Estimates for ideal, clean interfaces

[ML-estimated r2SCAN+rVV10] I4/mcm Ta2Ni(110) on Fm-3m NiSi2(111): work of separation (WoS) = 4.5 J/m²
[ML-estimated r2SCAN+rVV10] strontium titanate (100) [Pm-3m]/zinc sulfide (100) [F-43m] interface: work of separation (WoS) = 1.2 J/m²